| crystal | space group | system | theory | remark | result |
|---|---|---|---|---|---|
| a-SiO2/a-HfO2 (oxide layer: 75% Sn + 25% Ce) | - | - | ML-DFT-r2SCAN | a learned potential made the glass; this method failed a lab check; the HfO2 is largely crystalline | threshold voltage shift -0.168 V |
| SrZnGaAgBi4Pd5 | P3m1 | - | ML-DFT-r2SCAN | - | enthalpy of formation -0.38 eV atom⁻¹ |
| fcc Zn | - | dilute V impurity | ML-DFT-r2SCAN | - | impurity solution energy relative to its pure element 0.21 eV |
| Be4ZnHg3Te4Se4 | Cc | T = 300 K | ML-DFT-r2SCAN | - | lattice thermal conductivity κl in the absence of isotopic disorder 1.41 W/m-K |
| Ca5Hf2Ga2CN8 | Pm | - | ML-DFT-r2SCAN | without LO-TO splitting | highest-frequency Γ mode without LO–TO splitting 1465 1/cm |
| YbCoS (101) | Pnma | - | an ML model of the study of adsorption in HSE06 (starting from r2SCAN's structures) | - | HSE06 adsorption energy of S -1.96 eV |
| V3Br2N (210) | P4132 | - | ML-DFT-r2SCAN | - | specific surface energy 0.57 J m-2 |
| a-Ti0.55Pb0.45O1.55 | - | - | ML-DFT-r2SCAN | a learned potential made the glass | low-frequency dielectric constant 26.9 |
| CsRbSn2P2 | P21/m | P vacancy | ML-DFT-HSE06 | further charges may be stable | (0/-1) level relative to the valence band maximum 0.93 eV |
| interface between Na (110) and Mo2C (101) | - | - | ML-r2SCAN+rVV10 | this method failed a lab check | separation work 1.43 J m-2 |
| a-Si0.64Zr0.18W0.18O2.18 | - | - | ML-DFT-r2SCAN | a learned potential made the glass | low-frequency dielectric constant 6.22 |
| amorphous S26Al9Se65 | - | - | ML-r2SCAN+rVV10 | a learned potential made the glass | density 3.55 g/cc |